Predictions of a model fitted to DFT for known or invented materials (not simulated directly):

Ta(110)/ZrO2-terminated BaZrO3(001) by ML-r2SCAN+rVV10 with HSE06 band edges -> n-type Schottky barrier 0.88 eV
Nb(110)/WO3(010) by ML-r2SCAN+rVV10 with HSE06 band edges -> n-type Schottky barrier -0.14 eV
Pt(001)/CeO2(111) by ML-r2SCAN+rVV10 with HSE06 band edges -> n-type Schottky barrier 0.96 eV
TiN(001)/ThO2(111) by ML-r2SCAN+rVV10 with HSE06 band edges -> n-type Schottky barrier 1.57 eV
Pb(111)/rutile-structured GeO2(100) by ML-r2SCAN+rVV10 with HSE06 band edges -> n-type Schottky barrier -0.32 eV
CuZn(110)/YVO4(100) by ML-r2SCAN+rVV10 with HSE06 band edges -> n-type Schottky barrier 0.36 eV
Cu(001)/LiCl(110) by ML-r2SCAN+rVV10 with HSE06 band edges -> n-type Schottky barrier 3.67 eV
Al3Sc(111) on Y2O3(110) (bixbyite structure) by ML-r2SCAN+rVV10 with HSE06 band edges -> n-type Schottky barrier 1.72 eV
AgMg(110)/LiNbO3(11−20) by ML-r2SCAN+rVV10 with HSE06 band edges -> n-type Schottky barrier 0.55 eV
Zn(0001)/PbO(001) by ML-r2SCAN+rVV10 with HSE06 band edges -> n-type Schottky barrier 0.92 eV
Bi(0001) on SnO2(100) (rutile structure) by ML-r2SCAN+rVV10 with HSE06 band edges -> n-type Schottky barrier -0.63 eV
Fe(110)/V2O5(001) by ML-r2SCAN+rVV10 with HSE06 band edges -> n-type Schottky barrier 0.44 eV
W(110)/LaInO3(100) by ML-r2SCAN+rVV10 with HSE06 band edges -> n-type Schottky barrier 0.82 eV
CuPd(110)/CaTiO3(100) by ML-r2SCAN+rVV10 with HSE06 band edges -> n-type Schottky barrier 0.45 eV
Ta(110)/KTaO3(110) by ML-r2SCAN+rVV10 with HSE06 band edges -> n-type Schottky barrier -0.37 eV
Pt(001)/Li2SiO3(100) by ML-r2SCAN+rVV10 with HSE06 band edges -> n-type Schottky barrier 3.98 eV
Cr(110)/YF3(010) by ML-r2SCAN+rVV10 with HSE06 band edges -> n-type Schottky barrier 3.38 eV
Pt3Sn(111)/BeAl2O4(101) by ML-r2SCAN+rVV10 with HSE06 band edges -> n-type Schottky barrier 5.13 eV
Al3Sc(111)/La2SiO5(100) by ML-r2SCAN+rVV10 with HSE06 band edges -> n-type Schottky barrier 2.09 eV
In(101) on Sc2O3(110) (bixbyite structure) by ML-r2SCAN+rVV10 with HSE06 band edges -> n-type Schottky barrier 1.93 eV
Sc(0001)/SnO2(110) by ML-r2SCAN+rVV10 with HSE06 band edges -> n-type Schottky barrier -0.50 eV
V(110) on BaF2(111) (fluorite structure) by ML-r2SCAN+rVV10 with HSE06 band edges -> n-type Schottky barrier 2.14 eV
Ta(110) on CdF2(111) (fluorite structure) by ML-r2SCAN+rVV10 with HSE06 band edges -> n-type Schottky barrier 0.19 eV
Au(111)/LiNbO3(11−20) by ML-r2SCAN+rVV10 with HSE06 band edges -> n-type Schottky barrier 1.26 eV